Estimated by a model fitted to DFT

diamond-cubic Ge (space group Fd-3m), vacant Ge site beside Zn replacing a Ge atom
functional: ML-predicted HSE06
complex binding energy, Zn_Ge(-2) + v_Ge(0) + h⁺ → Zn_Ge–v_Ge(-1): 1.28 eV

beta-Ga2O3 (space group C2/m), interstitial Na beside an In atom occupying a Ga site
functional: ML-estimated HSE06
complex binding energy with E_F at the conduction band's bottom: 0.05 eV

hafnon (HfSiO4), As on O's site next to Si on Hf's site
functional: ML-predicted HSE06
neutral complex dissociation energy: 1.97 eV

baddeleyite-type HfO2, nearest-neighbour pair of one Fe atom in an interstitial position and Mn at a site normally held by Hf
functional: surrogate HSE06
defect-pair binding energy for Mn_Hf(+1) + Fe_i(+4) → Mn_Hf–Fe_i(+5): -0.5 eV

bulk hexagonal BN, complex of substitutional Sc on the B sublattice and interstitial Fe
functional: ML-predicted HSE06
neutral-state association energy: 1.25 eV

α-quartz SiO2, Fe_i-Si_i pair
functional: surrogate HSE06
fixed-charge binding energy (q = -1): 1.14 eV

Hf0.5Zr0.5O2 in hafnia's polar orthorhombic form, with Hf and Zr in alternate (001) planes, Mn-on-Zr substitution in the first coordination shell of Sr at a site normally held by Zr
functional: ML-estimated HSE06
binding energy for E_F pinned at the host's own trapped hole's level: -0.04 eV

InGaZnO4 (space group P2/m), single Li atom replacing Ga adjacent to Ca occupying one Ga site, an ordered alloy
functional: ML-HSE06
binding energy of the -3 complex: -0.77 eV

rutile TiO2 (space group P42/mnm), C_O substitutional defect adjacent to an interstitial Ti atom
functional: ML-estimated HSE06
binding energy with pair and constituents neutral: 2.48 eV

C (space group Fd-3m), interstitial F atom adjacent to the Cu interstitial
functional: surrogate HSE06
pair binding energy (Cu_i(+1) + F_i(-1) → Cu_i–F_i(0)): 1.68 eV

alpha-Al2O3 (space group R-3c), Lu-on-Al substitution adjacent to one La atom in place of a host Al atom
functional: ML-predicted HSE06
binding energy (positive if they attract) (Fermi level at mid-gap): 0.17 eV

rutile GeO2 (space group P42/mnm), aluminum on the germanium site paired with tellurium replacing an oxygen atom
functional: estimated HSE06
binding energy (Fermi level at mid-gap): 0.14 eV

α-GaN, La atom occupying a Ga site paired with substitutional N on the Ga sublattice
functional: ML-predicted HSE06
binding energy of the complex formed via La_Ga(0) + N_Ga(+1) → La_Ga–N_Ga(+1): 1.01 eV

3C-SiC, 1NN complex of a single Cl atom replacing Si with a single Al atom replacing Si
functional: surrogate HSE06
energy gain upon Al_Si(-1) + Cl_Si(+1) → Al_Si–Cl_Si(0): 0.75 eV

zinc-blende GaAs, Hf_Ga-Li_i pair
functional: estimated HSE06
complex binding energy with E_F at the valence band's top: -0.26 eV

diamond cubic Si (space group Fd-3m), iodine atom occupying a silicon site next to a palladium atom occupying a silicon site
functional: ML-HSE06
binding energy (positive if they attract) (I_Si(+1) + Pd_Si(0) → I_Si–Pd_Si(+1)): 1.67 eV

fluorite CaF2, Cl interstitial immediately neighbouring a vacant Ca site
functional: ML-predicted HSE06
fixed-charge binding energy (q = 0): 2.85 eV

zinc-blende GaP (space group F-43m), extra Li atom between lattice sites in the first coordination shell of W on the Ga sublattice
functional: ML-HSE06
E_B (neutral): 1 eV

rhombohedral LaAlO3, Zn on La's site next to interstitial C
functional: ML-predicted HSE06
pair binding energy at total charge -3: 0.92 eV

rock-salt MgO, N substituting for O as a nearest neighbour of Hf on the Mg sublattice
functional: estimated HSE06
binding energy (positive if they attract) (Hf_Mg(+2) + N_O(-1) → Hf_Mg–N_O(+1)): 1.79 eV

m-ZrO2, Fe_Zr-F_i complex
functional: ML-estimated HSE06
energy gain upon Fe_Zr(0) + F_i(0) → Fe_Zr–F_i(0): 0.58 eV

rutile SnO2 (space group P42/mnm), P_O substitutional defect paired with Nb substituting for Sn at nearest-neighbour distance
functional: estimated HSE06
binding energy of the complex formed via Nb_Sn(+1) + P_O(+1) → Nb_Sn–P_O(+2): 0.1 eV

wurtzite ZnO (space group P63mc), Cd on Zn's site next to interstitial H
functional: estimated HSE06
energy released by the reaction Cd_Zn(0) + H_i(+1) → Cd_Zn–H_i(+1): 0.23 eV

wurtzite AlN, first-neighbour pair formed by substitutional Fe on the Al site and an extra N atom between lattice sites
functional: surrogate HSE06
pair binding energy (Fe_Al(0) + N_i(+1) → Fe_Al–N_i(+1)): 0.63 eV